# Estimates from a network trained on simulations for real and hypothetical materials (not calculations)

Within ML-DFT (r2SCAN), CaPd2Au10 [Fmmm] is found to have an imaginary dielectric function ε2 (interband only) at 2 eV of 13.6.
Within ML-DFT (r2SCAN), Mn3Au2Zn3 [Pmmm] is found to have an imaginary dielectric function ε2 (interband only) at 0.75 eV of 46.1.
Mg2ZnTe2S [Cmc21] was studied in ML-DFT (r2SCAN), where its C12 equals 38 GPa.
Within ML-r2SCAN+rVV10 and r2SCAN, Cs2CdBr4 [I4/mmm] is found to have a Fröhlich coupling constant α for electrons of 3.70.